{"formula": "Ca5Ga4Zn", "sg": "P4/mmm", "xc": "ML-r2SCAN", "max. plasma freq. [eV]": 6.06}
{"formula": "ordered Hf2.25Zr3Ti0.75MnSb2", "sg": "P1", "xc": "ML-r2SCAN", "max. plasma freq. [eV]": 2.31}
{"formula": "InPd12Zr3", "sg": "P4/mmm", "xc": "ML-r2SCAN", "max. plasma freq. [eV]": 3.01}
{"formula": "CuS2Y4", "sg": "Cmcm", "xc": "ML-r2SCAN", "max. plasma freq. [eV]": 2.88}
{"formula": "Co3La12NiZn16", "sg": "R-3", "xc": "ML-r2SCAN", "max. plasma freq. [eV]": 2.09}
{"formula": "PSb6Ti10", "sg": "P-31m", "xc": "ML-r2SCAN", "max. plasma freq. [eV]": 2.46}
{"formula": "La2Co2BPd2C", "sg": "I4/mmm", "xc": "ML-r2SCAN", "max. plasma freq. [eV]": 2.95}
{"formula": "CaRu2GaP", "sg": "I4mm", "xc": "ML-r2SCAN", "max. plasma freq. [eV]": 2.74}